README: all listed values are machine-learned estimates of what the stated method would give and should not be cited as calculations or measurements. Some random noise has been added.

ML-r2SCAN+rVV10 predicts the relaxed work of separation (cost per unit area of detaching the film, with the impurity on the more favourable face) for Ce(001) in contact with Ta2C(01-11) (anti-CdI2 structure) across an interface containing 11.5 atoms/nm² of P (remark: this method has passed no lab check, and failed one on pairs that react) to be 2.20 J/m².
Checked the ML-r2SCAN+rVV10 relaxed separation work (lower of the values for leaving the impurity on the film or on the substrate) for Sn(100) on NbN(001) (rock salt structure) with a sheet density of 9.3e14 H atoms per cm² trapped beneath the film (remark: this method has passed no lab check, and failed one on pairs that react) and got about 0.7 J/m2.
The ML-r2SCAN result for the work of separation (relaxed, with the impurity staying on whichever surface gives the lower energy) of Ta(110) in contact with δ-MoN-type MoN(10-10) across an interface containing C at 0.56 monolayer coverage (remark: not checked against measurements) is 1.75 J/m2.
Property: defect binding energy (pair and separate parts all uncharged, positive means bound); system: one Ti atom in an interstitial position with the Zr_i defect as its nearest neighbour in germanium; ML-HSE06 value: about 1.5 eV.
According to ML-HSE06, the binding energy for Ti on the Si sublattice next to an interstitial Sc atom in Si (remark: all defects neutral) equals 1.53 eV.
For the W(110)/rock salt-type TiC(110) junction incorporating H at 1.00 monolayer coverage (remark: not checked against measurements), the relaxed separation work expected from ML-r2SCAN is 2.55 J/m².
